Approximate values: calculated results with some random noise added.

The table lists the approximate HSE06 hybrid DFT (+1/0) thermodynamic transition level above the valence band edge for an As monovacancy in cubic boron arsenide (remark: v_As(+1) can rearrange into a lower defect; v_As(0) can rearrange into a lower defect) as 0.57 eV.
Within approximate r2SCAN+rVV10 with HSE06 band edges, the conduction band lineup (film measured from the substrate) for a copper zinc silicon sulfide (010) (Pmn21)/zinc sulfide (10-10) (P63mc) [4H polytype] stack comes to -0.26 eV.
The approximate HSE06 hybrid DFT pair binding energy for Ga_{Zr} (q = 0) + Hf_{Zr} (q = 0) → (Ga_{Zr}-Hf_{Zr}) (q = 0) (energy released on pairing) for the Hf-Ga pair (Hf_{Zr}–Ga_{Zr}) in monoclinic zirconia is about 0.70 eV.
Checked the approximate r2SCAN+rVV10 with HSE06 band edges valence band lineup (bottom layer measured from the top layer) for the 2D heterostructure hafnium disulfide/zirconium disulfide (remark: this method failed a lab check: barrier for holes) and got about -0.58 eV.
